Surrogate-model predictions

Within ML-HSE06, the (B(Hf) + P(O)) complex in o-HfO2 in Pca2_1, No. 29 (remark: shallow levels aren't counted) is found to have a transition level above valence band (+6/+4) of 1.4 eV.

Within surrogate HSE06, the (Ge(Ga) + Cr(i)) complex in wurtzite GaN is found to have a binding energy (positive if they attract) (Ge_Ga(+1) + Cr_i(0) → Ge_Ga–Cr_i(+1)) of 0.2 eV.

Within estimated HSE06, the (Ca(Ga) + Li(In)) complex in CuAu-I ordered InGaAs2 (an ordered alloy) is found to have a binding energy (positive if they attract) (Ca_Ga(-1) + Li_In(0) → Ca_Ga–Li_In(-1)) of 0.39 eV.

Within surrogate HSE06, the (C(Si) + Fe(i)) complex in quartz (SiO2) in P3_221, No. 154 is found to have a binding energy (positive if they attract) (C_Si(0) + Fe_i(+1) → C_Si–Fe_i(+1)) of 0.81 eV.

N on O's site next to Sn on Al's site in theta-Al2O3 in C2/m was studied in estimated HSE06, where its binding energy (positive if they attract) (Fermi level at mid-gap) equals 1.41 eV.

The (As(Ga) + Cd(Ga)) complex in zinc-blende GaAs was studied in ML-estimated HSE06 (remark: shallow levels aren't counted), where its transition level above valence band (0/-1) equals 1.1 eV.

The (N(Si) + Fe(i)) complex in c-Si was studied in ML-HSE06, where its binding energy (positive if they attract) (Fermi level at the conduction band's bottom) equals 1.14 eV.

V(Al)-mediated Fe(Al) diffusion in wurtzite AlN in P6_3mc, No. 186 (q = -2) was studied in ML-predicted r2SCAN, where its migration barrier equals 2.48 eV.